Estimates for ideal, clean interfaces

hexagonal TaB<sub>2</sub> (0001) deposited on cubic HfO<sub>2</sub> (111) was studied in estimated r²SCAN+rVV10 (remark: this method failed a lab check: work of separation), where its work of separation equals 1.75 J/m².
Within estimated r²SCAN+rVV10, cubic InTe (100) deposited on hexagonal Mg (10-10) is found to have a work of separation of 1.04 J/m².
TiSi<sub>2</sub> (021) [Cmcm] deposited on hexagonal Tc (0001) was studied in estimated r²SCAN+rVV10, where its work of separation equals 4.23 J/m².
Within estimated r²SCAN+rVV10, P6/mmm YCu5(10-10) on Cc Cu2SiSe3(010) (remark: this method failed a lab check: work of separation) is found to have a work of separation of 2.19 J/m².
cubic ScAs (100) deposited on cubic Cu (111) was studied in estimated r²SCAN+rVV10, where its work of separation equals 1.86 J/m².
Within estimated r²SCAN+rVV10, hexagonal Pd<sub>2</sub>Si (0001) deposited on orthorhombic Cu<sub>3</sub>Ge (001) is found to have a work of separation of 2.47 J/m².
Within estimated r²SCAN+rVV10, R-3m RbLuSe2(10-14) on R-3m RbLuS2(10-14) is found to have a work of separation of 0.97 J/m².
cubic LiGa (100) deposited on cubic TiIr<sub>3</sub> (100) was studied in estimated r²SCAN+rVV10, where its work of separation equals 3.84 J/m².